Surrogate-model predictions

- ZrSiO4 (I41/amd), interstitial Sn diffusion, zircon-type, charge +2: ML-estimated r2SCAN migration energy 0.73 eV
- Si3N4, interstitial Be atom carrying total charge 0, β-phase: estimated HSE06 migration enthalpy 0.6 eV
- rock-salt TiN, Sn substituting N and migrating via a N vacancy: ML-r2SCAN hopping barrier for long-range diffusion 4.86 eV
- 3C-SiC, -2 state of S_Si–V_Si pair: surrogate HSE06 kinetic barrier to long-range diffusion 5.05 eV
- Si (Fd-3m), interstitially diffusing Cr [+1], diamond-cubic: ML-predicted r2SCAN hopping barrier for long-range diffusion 0.76 eV
- bixbyite Sc2O3, W_Sc–V_Sc complex, q = -2: ML-r2SCAN migration barrier 3.31 eV
- Y3Al5O12 (Ia-3d), vacancy-mediated C_O (V_O partner) in charge state 0, garnet: ML-r2SCAN migration energy 1.83 eV
- LiTaO3, As_int [-1], rhombohedral: estimated HSE06 migration barrier 0.69 eV
- polar orthorhombic HfO2, Be(Hf) diffusing via V(Hf) with charge -6: ML-estimated r2SCAN migration barrier 1.93 eV
- Ta (Im-3m), Se_Ta with a neighbouring V_Ta, bcc: ML-estimated r2SCAN migration barrier 1.25 eV
- anatase TiO2, interstitial H atom with charge -1: estimated HSE06 long-range migration barrier 0.64 eV
- CaF2 (Fm-3m), interstitially diffusing Pd, q = 0, fluorite-type: ML-estimated r2SCAN hopping barrier for long-range diffusion 0.77 eV
- ZnSe, Ru_int, q = +1, zinc-blende: ML-estimated HSE06 long-range migration barrier 0.71 eV
- SiO2 (P3221), I atom at an interstitial site in the -1 charge state, α-quartz: surrogate HSE06 activation energy for migration 0.34 eV
- GaN (P63mc), interstitial S diffusion, wurtzite, charge -2: estimated r2SCAN kinetic barrier to long-range diffusion 1.5 eV